Estimates, from a fitted model

For each compound: ML-estimated elastic modulus [GPa]; ML-estimated θ_D [K]; ML-estimated enthalpy of formation [eV/atom]; ML-estimated H_V [GPa]
CrC$_{2}$ is 285 750 0.20 18.7
V$_{8}$Ti$_{2}$Mg$_{9}$N is 123 440 -0.10 2.81
TiFe$_{0.665}$Co$_{0.5}$Sb$_{0.8}$P$_{0.2}$ is 202 410 -0.62 7.9
Ti$_{0.3492}$Cu$_{0.0108}$Ta$_{0.43}$W$_{0.21}$C is 508 650 -0.71 27.2
YErLuSi$_{4}$AuO$_{14}$ is 159 450 -3.1 9.9
Ti$_{2}$CaO$_{5}$ is 183 600 -3.4 6.8
Zr$_{2}$Hf$_{3}$P$_{2}$C$_{3}$ is 333 490 -1.3 14.1
Ta0.64Zr0.36C is 498 630 -0.9 23.5
cubic Lu$_{0.82}$V$_{0.18}$C [Fm-3m] is 251 440 -0.58 16.4
C$_{8}$Zr$_{13}$SbS is 253 460 -1.1 12.6
Ta$_{0.099}$Er$_{0.231}$Fe$_{0.335}$Al$_{0.335}$ is 157 340 -0.36 6.4
Zr3Ga5Cl2N is 130 320 -1.1 4.03
Ce4Au2O9 is 146 330 -2.9 7.1
InV$_{2}$B is 212 450 -0.37 6.6
Ta0.8V0.2C is 505 610 -0.69 34.5
WPt$_{3}$ is 326 300 -0.24 5.1
Os0.1Tc0.9 is 393 450 -0.06 6.1
V5Co3 is 213 450 -0.16 6.5
vanadium monohydride is 205 630 -0.20 7.2
BaLiNdO3 is 122 360 -3.1 5.3
TiMnSb is 128 320 -0.43 5.1
Cd$_{11}$Ge$_{8}$ is 64 220 0.05 2.28
V0.96Ni0.04 is 107 400 -0.05 2.94
Hf$_{0.25}$Zr$_{0.75}$C$_{0.97}$ is 406 650 -1.1 25.0